These calculated values have been blurred a little, so none is exact.

Approximate HSE06 pair binding energy (energy cost of separating the pair) for neutral pair from neutral constituents for Bi on Si's site next to Te on Si's site in diamond cubic Si (Fd-3m): 1.12 eV.
The approximate r2SCAN+rVV10 with HSE06 band edges valence band offset (Si3N4 relative to NiBr2) for the hexagonal Si3N4(0001)/rhombohedral NiBr2(0001) interface is about 1.11 eV.
We consider a pair made of an O interstitial and Si at the La position (O_i–Si_La) in hexagonal lanthana, for which the approximate PBE0 pair binding energy (energy cost of separating the pair) for (Si_La-O_i)⁺² formed from Si_La⁺¹ + O_i⁺¹ is about 0.51 eV.
The predicted segregation energy from bulk Ge for the Si0.5Ge0.5/Ge(001) heterojunction with an interfacial Ge or Si atom replaced by Tl (areal density 1.55 × 10¹⁴ cm⁻²) (remark: the alloy is an ordered stand-in), using approximate HSE06, is -0.03 eV.
Note on N on O's site next to Na on Zn's site in wurtzite ZnO (P63mc) (remark: a level of Na_Zn may be missing): pair binding energy (energy cost of separating the pair) for Fermi level at the conduction band minimum with approximate HSE06 is about -0.98 eV.
When interstitial Ni (Ni_i) diffusion in bulk 2H-tungsten disulphide (q = 0) is treated with approximate HSE06, the (0 0 1) in-plane migration barrier is 0.83 eV.
For a pair made of a H interstitial and N at the O position (H_i–N_O) in monoclinic gallium(III) oxide, the metastable (+1/+2) thermodynamic transition level below the conduction band edge at the approximate HSE06 level of theory is about 2.52 eV.
For a system consisting of a pair made of a H interstitial and a C vacancy (H_i–V_C) in cubic diamond (carbon), the approximate HSE06 pair binding energy (energy cost of separating the pair) for neutral pair from neutral constituents is 5.84 eV.
The table lists the approximate HSE06 maximum E_saddle among steps that move the dopant for diffusion of Zn-site Mg via Zn vacancies in zinc blende ZnTe (q = -2) as 0.9 eV.
